Properties predicted by machine learning for materials that may not exist (not first-principles results).

ML-r2SCAN+rVV10 run on bilayer Sc2CuS4 (remark: this method failed a lab check) finished: separation work = 0.356 J m⁻²
ML-HSE06 hybrid DFT run on orthorhombic In2Mo3O12, O_{i} defect (remark: further charges may be stable) finished: donor level (1+/0) above Ev = 1.32 eV
ML-r2SCAN+rVV10 run on barium strontium tin sulfide (BaSrSnS4) (space group P21/m, monoclinic), (10-1) facet finished: VBM depth below vacuum = 4.80 eV
ML-r2SCAN meta-GGA run on SbPt2(100) slab (space group Cmmm, orthorhombic) finished: γ_surf = 0.63 J m⁻²
ML-HSE06 hybrid DFT run on vanadium cobalt nickel sulfide (VCoNi2S8) (space group P-62m, hexagonal) finished: predicted band-gap energy = 0.00 eV
ML-r2SCAN+rVV10 with HSE06 band edges run on Ce(111) on ZnO(11−20) (wurtzite structure) finished: electron barrier height = -0.27 eV
ML-r2SCAN+rVV10 run on Na(110) on TiC(110) (rock salt structure) (remark: this method failed a lab check) finished: work of interfacial separation per unit area = 1.58 J m⁻²
an ML model of a calculation of effective masses (r2SCAN on HSE06+D3's structure, without spin-orbit coupling) run on Ga4Sb2S9 (space group P21/m) finished: average hole effective mass = 1.91 m0
ML-r2SCAN meta-GGA run on PuCuPt4 (space group P6/mmm) finished: plasma energy ħω_p (r2SCAN) = 3.51 eV
ML-r2SCAN meta-GGA run on Cu3V2O8 (space group C2/c) finished: incompressibility = 77 GPa
ML-r2SCAN meta-GGA run on intermetallic MnMg2Al3 (space group P-3m1, trigonal) finished: predicted band-gap energy = 0.00 eV
ML-r2SCAN meta-GGA run on aluminum-tantalum-niobium glass (45 at.% Al, 42 at.% Ta and 13 at.% Nb) (remark: a learned potential made the glass; the modulus is about 15% above a fully relaxed glass's) finished: Young's modulus = 158 GPa
ML-r2SCAN meta-GGA run on gadolinium zirconium niobium carbide (GdZr2NbC4) (space group P-4m2, tetragonal), (110) facet finished: γ_surf = 1.48 J m⁻²
ML-r2SCAN+rVV10 with HSE06 band edges run on RbMnF3(100)/NbRuSb(100) heterointerface finished: Ev(film) - Ev(substrate) = -2.47 eV
ML-r2SCAN+rVV10 run on Cu2CdSi2P4 (space group I-4, tetragonal) finished: incompressibility = 100 GPa
ML-r2SCAN meta-GGA run on BaC2 (space group I4/mcm) finished: elastic shear modulus = 18.2 GPa
ML-r2SCAN with HSE06's shift run on amorphous Nb12.1Hf10.5La8.9Si1.3O67.2 (remark: a learned potential made the glass; this method failed a lab check) finished: predicted Tauc optical gap = 4.53 eV
ML-r2SCAN+rVV10 run on CsSeCN (space group Pnma, orthorhombic) (remark: without LO-TO splitting) finished: highest optical phonon frequency at Γ = 2153 1/cm
ML-r2SCAN with HSE06 band edges run on alpha-CaSiN2, P_{Si} defect, in the growth limit that most favours this defect (remark: further charges may be stable) finished: formation energy with the Fermi level at midgap = 0.34 eV
ML-DFT-LDA run on LuCoGeO5(110) slab (space group Pbam, orthorhombic) finished: γ_surf = 1.97 J m⁻²
ML-r2SCAN meta-GGA run on amorphous SiO2–HfO2 dielectric stack incorporating a layer of Ge–Mo–O with cation fractions of 50% Ge and 50% Mo (remark: a learned potential made the glass; this method failed a lab check; the HfO2 is largely crystalline) finished: ΔVT = -0.189 V
ML-r2SCAN+rVV10 with HSE06 band edges run on F-43m CdSe(110) on Fm-3m PbS(100) finished: Ev(film) - Ev(substrate) = -0.83 eV
ML-r2SCAN and r2SCAN+rVV10 run on barium neptunium copper selenide (Ba3NpCu7Se8) (space group R3c, rhombohedral) finished: high-frequency dielectric constant = 8.4
ML-r2SCAN+rVV10 with HSE06 band edges run on BaSnF6(11-20)/SnO2(100) heterointerface finished: Ev(film) - Ev(substrate) = -2.75 eV